A fitted model's guesses (not simulated directly)

an ML model of the study of a defect (r2SCAN+rVV10, against HSE06's band edges) run on CsSi3BP4 [P21/m], point defect Si_i (remark: further charges may be stable) finished: defect formation energy E_f (E_F at midgap, most favorable chemical potentials) = 2.55 eV
ML-r2SCAN with HSE06 band edges run on TaKS5 [P21/c], point defect V_K, under the most favorable growth conditions for the defect (remark: further charges may be stable) finished: formation energy for E_F in the middle of the band gap = 0.16 eV
ML-r2SCAN+rVV10 with HSE06 band edges run on BiYSe3 [P21/m], point defect N_Se, under the most favorable growth conditions for the defect (remark: further charges may be stable) finished: formation energy for E_F in the middle of the band gap = 2.04 eV
an ML model of the study of a defect (r2SCAN, against HSE06's band edges, with one trapped carrier's self-interaction removed) run on ordered Ga0.5Al1.5O3 [R3], point defect Li_i (remark: further charges may be stable) finished: defect formation energy E_f (E_F at midgap, most favorable chemical potentials) = 1.56 eV
ML-r2SCAN with HSE06 band edges run on CuYO2 [R-3m], point defect H_i, under the most favorable growth conditions for the defect (remark: further charges may be stable) finished: formation energy for E_F in the middle of the band gap = 1.78 eV
ML-r2SCAN+rVV10 with HSE06 band edges run on Y6Mg2Cd2Te13 [R-3m], Te vacancy, in the growth that favours it most (remark: further charges may be stable) finished: formation energy for E_F in the middle of the band gap = 1.76 eV
ML-r2SCAN+rVV10 with HSE06 band edges run on Cd3TeS2 [Fdd2], point defect In_Cd, under the most favorable growth conditions for the defect (remark: further charges may be stable) finished: formation energy for E_F in the middle of the band gap = -0.36 eV
an ML model of the study of a defect (r2SCAN, against HSE06's band edges) run on Bi2TbO4Br [P4/mmm], point defect Sn_Bi (remark: further charges may be stable) finished: defect formation energy E_f (E_F at midgap, most favorable chemical potentials) = 1.21 eV
an ML model of the study of a defect (r2SCAN, against HSE06's band edges, with one trapped carrier's self-interaction removed) run on Ga2O3 [C2/m], point defect Mg_Ga (remark: further charges may be stable) finished: defect formation energy E_f (E_F at midgap, most favorable chemical potentials) = 1.06 eV
ML-r2SCAN with HSE06 band edges run on Mg3V2O8 [R-3m], Al on Mg's site, in the growth that favours it most (remark: further charges may be stable) finished: formation energy for E_F in the middle of the band gap = 0.04 eV
ML-r2SCAN with HSE06 band edges run on Ga3LaO6 [Pna21], point defect N_O, under the most favorable growth conditions for the defect (remark: further charges may be stable) finished: formation energy for E_F in the middle of the band gap = 2.19 eV
ML-r2SCAN+rVV10 with HSE06 band edges run on BiSiTe3 [P-31m], point defect As_Te, under the most favorable growth conditions for the defect (remark: further charges may be stable) finished: formation energy for E_F in the middle of the band gap = 0.26 eV
ML-r2SCAN with HSE06 band edges run on C24H34O14 [P-1], point defect C_i, under the most favorable growth conditions for the defect (remark: further charges may be stable) finished: formation energy for E_F in the middle of the band gap = 3.04 eV
an ML model of the study of a defect (r2SCAN+rVV10, against HSE06's band edges) run on B2SbP [I-42d], point defect Cl_i (remark: further charges may be stable) finished: defect formation energy E_f (E_F at midgap, most favorable chemical potentials) = 6.06 eV
ML-r2SCAN with HSE06 band edges run on MgCa2Li4Si2N6 [C2/m], point defect Fe_Mg, under the most favorable growth conditions for the defect (remark: further charges may be stable) finished: formation energy for E_F in the middle of the band gap = 1.24 eV
ML-r2SCAN with HSE06 band edges run on GaCuSr2O3S [P4/nmm], point defect Y_Sr, under the most favorable growth conditions for the defect (remark: further charges may be stable) finished: formation energy for E_F in the middle of the band gap = 1.42 eV
ML-r2SCAN with HSE06 band edges run on CuMn2SbSe4 [I-42m], Sb vacancy, in the growth that favours it most (remark: further charges may be stable) finished: formation energy for E_F in the middle of the band gap = 0.80 eV
ML-r2SCAN with HSE06 band edges run on RuBi12O20 [I23], point defect Pb_Bi, under the most favorable growth conditions for the defect (remark: further charges may be stable) finished: formation energy for E_F in the middle of the band gap = 0.14 eV
ML-r2SCAN with HSE06 band edges run on ScLa3O6 [Ia-3], point defect H_i, under the most favorable growth conditions for the defect (remark: further charges may be stable) finished: formation energy for E_F in the middle of the band gap = 0.28 eV
ML-r2SCAN+rVV10 with HSE06 band edges run on Bi2Se2S [Pnma], point defect S_Se, under the most favorable growth conditions for the defect (remark: further charges may be stable) finished: formation energy for E_F in the middle of the band gap = 0.02 eV
ML-r2SCAN with HSE06 band edges run on Al2O3 [R-3c], Ce on Al's site, in the growth that favours it most (remark: further charges may be stable) finished: formation energy for E_F in the middle of the band gap = 3.71 eV
ML-r2SCAN with HSE06 band edges run on Ag2ErTbSe4 [Cmm2], point defect Zr_Er, under the most favorable growth conditions for the defect (remark: further charges may be stable) finished: formation energy for E_F in the middle of the band gap = 0.92 eV
ML-r2SCAN with HSE06 band edges run on BaZnO2 [P3m1], O vacancy, in the growth that favours it most (remark: further charges may be stable) finished: formation energy for E_F in the middle of the band gap = 0.36 eV
ML-r2SCAN+rVV10 with HSE06 band edges run on YAlSe3 [R3m], interstitial Se, in the growth that favours it most (remark: further charges may be stable) finished: formation energy for E_F in the middle of the band gap = 1.23 eV